Estimated by a model fitted to DFT

When Cd(0001)/NbSi2(11−21) is calculated with estimated r²SCAN+rVV10 (remark: this method has passed no lab check, and failed one on pairs that react), the work of separation W_sep is 1.77 J/m2.

When Pnma Sb2Se3(100) on Fm-3m SrO(100) is calculated with estimated r²SCAN+rVV10, the work of separation W_sep is 0.32 J/m2.

We ran estimated r²SCAN+rVV10 on Pb(111)/C54-type TiSi2(010) (remark: this method has passed no lab check, and failed one on pairs that react) and found that its work of separation W_sep is 1.26 J/m2.

We ran estimated r²SCAN+rVV10 on P63/mmc GaSe(0001) on I4/mmm RbAgO(110) and found that its work of separation W_sep is 0.29 J/m2.

When rhombohedral Ni3Se2(10-11) on a tetragonal CoSn2(101) substrate is calculated with estimated r²SCAN+rVV10, the work of separation W_sep is 1.23 J/m2.

When tetragonal Gd2BiO2(001) on an orthorhombic AlInN2(010) [wurtzite (10-10)] substrate is calculated with estimated r²SCAN+rVV10 (remark: this method failed a lab check: work of separation), the work of separation W_sep is 2.28 J/m2.

We ran estimated r²SCAN+rVV10 on hexagonal Ru(10-10) on a cubic TmIn3(111) substrate and found that its work of separation W_sep is 3.62 J/m2.

We ran estimated r²SCAN+rVV10 on P63/mmc Pm(0001) on P6222 NbSi2(0001) and found that its work of separation W_sep is 3.13 J/m2.

When cubic Co2MnGa(110) on a tetragonal HfSiO4(101) substrate is calculated with estimated r²SCAN+rVV10 (remark: this method failed a lab check: work of separation), the work of separation W_sep is 1.29 J/m2.

We ran estimated r²SCAN+rVV10 on Cmcm NbB(111) on R-3m Ba3V2O8(01-15) (remark: this method failed a lab check: work of separation) and found that its work of separation W_sep is 1.41 J/m2.

We ran estimated r²SCAN+rVV10 on I4/m Zr5Te4(110) on Pm-3m TiIr3(100) and found that its work of separation W_sep is 2.69 J/m2.

When rhombohedral Ni3S2(01-12) on a tetragonal CuInS2(110) substrate is calculated with estimated r²SCAN+rVV10 (remark: this method failed a lab check: work of separation), the work of separation W_sep is 1.75 J/m2.

When orthorhombic Ti6Ge5(110) on a cubic Mg2Ge(111) substrate is calculated with estimated r²SCAN+rVV10 (remark: this method failed a lab check: work of separation), the work of separation W_sep is 1.3 J/m2.

We ran estimated r²SCAN+rVV10 on cubic Ni(111) on a monoclinic Ag2SiS3(001) substrate (remark: this method failed a lab check: work of separation) and found that its work of separation W_sep is 1.33 J/m2.

We ran estimated r²SCAN+rVV10 on Cmcm FeAl6(100) on I41/amd Mo2N(001) and found that its work of separation W_sep is 3.05 J/m2.

When Cr(110)/ZnWO4(010) is calculated with estimated r²SCAN+rVV10 (remark: this method failed a lab check: a work of adhesion's change between two substrates), the work of separation W_sep is 1.87 J/m2.

We ran estimated r²SCAN+rVV10 on cubic TmIn3(110) on a cubic Pt(100) substrate and found that its work of separation W_sep is 4.11 J/m2.

We ran estimated r²SCAN+rVV10 on cubic Pt(111) on a rhombohedral Sr3P2O8(01-12) substrate (remark: this method failed a lab check: work of separation) and found that its work of separation W_sep is 0.88 J/m2.

We ran estimated r²SCAN+rVV10 on cubic BaO(100) on a tetragonal LaCuOS(102) substrate and found that its work of separation W_sep is 0.98 J/m2.

When hexagonal La(0001) on a rhombohedral B13C2(0001) substrate is calculated with estimated r²SCAN+rVV10, the work of separation W_sep is 3.65 J/m2.

We ran estimated r²SCAN+rVV10 on P6/mmm YCo5(0001) on Pm-3m ZrIr3(111) and found that its work of separation W_sep is 4.59 J/m2.

When rhombohedral NaLuS2(10-14) on a cubic LiF(100) substrate is calculated with estimated r²SCAN+rVV10, the work of separation W_sep is 0.46 J/m2.

We ran estimated r²SCAN+rVV10 on Sb(0001) on Mo2N(100) (anti-anatase structure) (remark: this method has passed no lab check, and failed one on pairs that react) and found that its work of separation W_sep is 1.46 J/m2.

We ran estimated r²SCAN+rVV10 on trigonal ZrTe2(0001) on a hexagonal Ta5N6(0001) substrate and found that its work of separation W_sep is 1.78 J/m2.

We ran estimated r²SCAN+rVV10 on Pnma Ir3Si4(100) on C2/m Ti8Se3(001) and found that its work of separation W_sep is 3.25 J/m2.

We ran estimated r²SCAN+rVV10 on cubic LaPd3(110) on an orthorhombic In4Se3(010) substrate (remark: this method failed a lab check: work of separation) and found that its work of separation W_sep is 1.41 J/m2.

When cubic NiO(100) on a tetragonal TeO2(110) substrate is calculated with estimated r²SCAN+rVV10, the work of separation W_sep is 0.83 J/m2.

We ran estimated r²SCAN+rVV10 on P4mm BaTiO3(110) on I-42m Cu2ZnGeSe4(001) and found that its work of separation W_sep is 0.69 J/m2.

We ran estimated r²SCAN+rVV10 on Fd-3m SrPd2(110) on Pm-3m HoTl(110) and found that its work of separation W_sep is 2.65 J/m2.

We ran estimated r²SCAN+rVV10 on P63/mmc Nb2GaC(0001) on P63/mcm Hf5Al3N(0001) and found that its work of separation W_sep is 4.74 J/m2.

We ran estimated r²SCAN+rVV10 on orthorhombic PtSi(100) on a tetragonal Ba2PbO4(112) substrate (remark: this method failed a lab check: work of separation) and found that its work of separation W_sep is 3.15 J/m2.

We ran estimated r²SCAN+rVV10 on I4/mmm Ba2ZrO4(001) on Cmcm BaZnOS(010) and found that its work of separation W_sep is 0.4 J/m2.